| compound | symmetry | system | method | remark | result |
|---|---|---|---|---|---|
| Cs2TeO3 bilayer | - | - | ML-r²SCAN+rVV10 | this method failed a lab check | work of separation 0.306 J/m² |
| cubic Ba2ScTaO6 | No. 225 | Mg_{Sc} center | ML-r²SCAN with HSE06 band edges | further charges may be stable | transition level above valence band (0/-1) 0.62 eV |
| melt-quenched amorphous Y0.86Ta0.14Ox | - | - | ML-r²SCAN with HSE06's shift | a learned potential made the glass; this method failed a lab check | predicted Tauc gap 5.12 eV |
| orthorhombic RbKReH9 | No. 62 | - | ML-r2SCAN | - | formation energy -0.32 eV per atom |